Neural-network predictions for possibly hypothetical materials (not first-principles results):

At the ML-r2SCAN+rVV10 level, P-Ti₃AlC(100)/tetragonal WO₃(001) (remark: this method failed a lab check) shows a W_sep of 2.53 J m⁻².